Machine-learning estimates, not calculations

TiC (100) (Fm-3m) grown on Ir2Si (100) (Pnma) | estimated r2SCAN+rVV10 | ideal work of separation (W_sep) 3.56 J/m2
Pnma Pt3Ge2(100) on Pm-3m Ca3BiN(110) | estimated r2SCAN+rVV10 (remark: this method failed a lab check: work of separation) | ideal work of separation (W_sep) 1.94 J/m2
CoPt (001) (P4/mmm) grown on ZrTe3 (001) (P2_1/m) | estimated r2SCAN+rVV10 | ideal work of separation (W_sep) 1.81 J/m2
TaRu (101) (P4/mmm) grown on Mo2GaC (10-12) (P6_3/mmc) | estimated r2SCAN+rVV10 | ideal work of separation (W_sep) 4.49 J/m2
BaAg2 (011) (Imma) grown on LaMg (110) (Pm-3m) | estimated r2SCAN+rVV10 | ideal work of separation (W_sep) 1.27 J/m2
Ti2AlC (0001) (P6_3/mmc) grown on RbAlF4 (100) (P4/mbm) | estimated r2SCAN+rVV10 (remark: this method failed a lab check: work of separation) | ideal work of separation (W_sep) 0.97 J/m2
R-3m Ba2NF(01-12) on Pm-3m CsPbF3(110) | estimated r2SCAN+rVV10 | ideal work of separation (W_sep) 0.31 J/m2
CaTiO3 (001)/Sc (0001) interface | estimated r2SCAN+rVV10 (remark: this method failed a lab check: a work of adhesion's change between two substrates) | separation work 2.63 J/m2
P-6m2 WN(0001) on P63/mmc CuS(0001) | estimated r2SCAN+rVV10 | ideal work of separation (W_sep) 3.21 J/m2
P-62m Pd2Si(0001) on P6/mmm NdGa2(0001) | estimated r2SCAN+rVV10 | ideal work of separation (W_sep) 2.9 J/m2
BaMoO3 (100) (Pm-3m) grown on Mn2Au (110) (I4/mmm) | estimated r2SCAN+rVV10 | ideal work of separation (W_sep) 1.96 J/m2
YGe (001) (Cmcm) grown on Co2Si (001) (Pnma) | estimated r2SCAN+rVV10 | ideal work of separation (W_sep) 2.58 J/m2
P-3m1 Sc2C(0001) on P6422 TaSi2(0001) | estimated r2SCAN+rVV10 | ideal work of separation (W_sep) 3.59 J/m2
Pnma ZrPtGe(001) on I41md TaP(103) | estimated r2SCAN+rVV10 | ideal work of separation (W_sep) 2.55 J/m2
Sr2Nb5O9 (001) (P4/mmm) grown on TiO (20-1) (C2/m) | estimated r2SCAN+rVV10 | ideal work of separation (W_sep) 2.56 J/m2
HfO2 (110) (Fm-3m) grown on MoTe2 (0001) (P6_3/mmc) | estimated r2SCAN+rVV10 | ideal work of separation (W_sep) 0.46 J/m2